Neural-network predictions for known or invented materials (not calculations):

When interstitial O (Oᵢ) in trigonal La₂O₃ (P3̄m1) (at the chemical potential limit most favorable to the defect) is calculated with ML-r²SCAN with HSE06 band edges (remark: further charges may be stable), the defect formation energy with EF halfway between the VBM and CBM is 0.52 eV. When a Pd₄S(001) contact on Ba₅Ta₄O₁₅(0001) is calculated with ML-r²SCAN+rVV10 with HSE06 band edges (remark: this method failed a lab check), the barrier height ΦBn is 1.04 eV. When rhombohedral SrGeI₂O₈ (R3̄) (T = 300 K) is calculated with ML-DFT-r2SCAN, the isotopically pure lattice thermal conductivity is 2.12 W m-1 K-1. When the (001) surface of ScMoSi (Pnma) is calculated with ML-DFT-r2SCAN, the surface energy per unit area is 2.25 J m-2. We ran ML-DFT-r2SCAN on a neutral Ni vacancy in CuNi4Ir4 (I4/mmm) (Ni-rich) and found that its defect formation enthalpy ΔHf is 1.54 eV. We ran ML-DFT-PBEsol on orthorhombic NbScB₄ (Immm) and found that its resistivity ρ at 300 K is 6.6 μΩ-cm. We ran ML-r²SCAN, quasi-harmonic to first order on Zr5TiIn4 (P4/mmm) and found that its r2SCAN-calculated average linear thermal expansivity at T = 300 K is 9.8 ×10⁻⁶ K⁻¹. We ran ML-RPBE on tetragonal VNiO₄(100) surface (I4₁md) and found that its O adsorption energy (RPBE) is 3.28 eV. We ran ML-r²SCAN+rVV10, quasi-harmonic to first order on BaNbS4 (C2/c) and found that its r2SCAN-calculated average linear thermal expansivity at T = 300 K is 15.6 ×10⁻⁶ K⁻¹. We ran ML-DFT-r2SCAN on orthorhombic Rh₅Zn (Cmmm) and found that its compression modulus is 244 GPa. When tetragonal BaSrLi₂Te₂Mg₂ (P4mm) is calculated with ML-DFT-r2SCAN, the G-modulus is 17.5 GPa. We ran an ML model of the study of a defect (r²SCAN, against HSE06's band edges, with one trapped carrier's self-interaction removed) on a Fe substitutional on Zn (Fe_Zn) in orthorhombic InZn₂LiSe₄ (Pmn2₁) (remark: further charges may be stable) and found that its energy of formation of the defect with the Fermi energy at the gap centre, in the growth limit that favours it is 0.18 eV. We ran ML-DFT-r2SCAN on orthorhombic Ti₂Ir₅(010) surface (Ibam) and found that its surface energy per unit area is 2.67 J m-2. We ran ML-r²SCAN+rVV10 with HSE06 band edges on a LiB₃O₅(210)/GaPO₄(101̄0) junction and found that its band offset VBM(LiB₃O₅) − VBM(GaPO₄) is 1.51 eV. We ran ML-r²SCAN+rVV10 on BaTe(100) grown on Bi₂O₃(010) (remark: this method failed a lab check) and found that its work of separation per unit area is 0.46 J m-2. When a Ge₂Sb₂Te₅(0001)/RbYS₂(0001) junction is calculated with ML-r²SCAN+rVV10 with HSE06 band edges, the band offset VBM(Ge₂Sb₂Te₅) − VBM(RbYS₂) is -0.09 eV. When a dilute Ga solute in Pd (Fm-3m) is calculated with ML-DFT-r2SCAN, the solution enthalpy referenced to the pure solute element is -2.02 eV. When a dilute Ca dopant in cubic As (Fm3̄m) is calculated with ML-DFT-r2SCAN, the solution enthalpy referenced to the pure solute element is -1.74 eV. We ran ML-DFT-r2SCAN on triclinic SnNH₃BrCl (P1) (remark: without LO-TO splitting) and found that its highest phonon wavenumber at q = 0 (without LO–TO splitting) is 3564 cm^-1. We ran an ML model of a dielectric-dependent hybrid with spin–orbit coupling on La0.5Bi0.5ScO3/KTaO3 on PbHf0.75Ti0.25O3(001) (remark: this method failed a lab check) and found that its band offset VBM(La₀.₅Bi₀.₅ScO₃) − VBM(KTaO₃) is 0.74 eV. We ran ML-DFT-r2SCAN on orthorhombic Pd₆Ti₂La₆O₂₅(110) surface (Cmc2₁) (from the bulk band edges) and found that its ionization energy is 5.45 eV. We ran ML-DFT-r2SCAN on NiAs on ZnTe(110) and found that its interfacial energy is 0.96 J m-2. When Si-Al-Sr-O-N glass (cation ratio Si:Al:Sr = 44:45:11, N/(N+O) = 0.11) is calculated with ML-r²SCAN with HSE06's shift (remark: a learned potential made the glass; this method failed a lab check), the estimated optical band gap Eg from the Tauc plot is 5.76 eV. We ran ML-r²SCAN with HSE06 band edges on a LaIr₂/CdZnTe₂(001) Schottky contact (remark: this method failed a lab check) and found that its barrier height ΦBn is 0.31 eV. We ran ML-r²SCAN+U+rVV10 on Na2Ag2(C2O4)3·2H2O (P21/c) and found that its estimated energy gap is 2.48 eV. When As–Se glass (16 at.% As and 84 at.% Se) is calculated with ML-r²SCAN+D3 (remark: a learned potential made the glass), the ΔEf is 0.05 eV atom⁻¹. When a bcc W(111) contact on SnO₂(101) is calculated with ML-r²SCAN+rVV10 with HSE06 band edges (remark: this method failed a lab check), the barrier height ΦBn is -0.18 eV. When Mg on Ho's site in Li6Ho(BO3)3 (P21/c) is calculated with ML-r²SCAN with HSE06 band edges (remark: further charges may be stable; 4f levels left out), the E(1-/0) - E_VBM is 1.79 eV. When a single Ga ↔ Si site swap in monoclinic Ga₄SiO₈ (C2/m) (charge: 0) is calculated with ML-DFT-r2SCAN, the E_f (close antisite pair) is -0.18 eV. When ScCu2Au8 (C2/m) is calculated with ML-DFT-r2SCAN, the plasma energy is 4.74 eV. When tetragonal Pt₅YGe (P4/nmm) is calculated with ML-DFT-r2SCAN, the G-modulus is 70 GPa. We ran ML-DFT-r2SCAN on monoclinic Hf₁₁NiO₂₄ (P2) and found that its hole mass is 4.7 m_e.